Values estimated by a neural network for real and hypothetical materials (not simulated directly):

Within ML-r2SCAN+rVV10, AgZn2AlTe4 in I-42m is found to have an elastic constant (C66) of 28.8 GPa.